Values estimated by a neural network for possibly hypothetical materials:

ML-HSE06, on the structure from r2SCAN+U run on dicobalt titanate (Co₂TiO₄) (P1, No. 1) finished: electronic permittivity = 5.0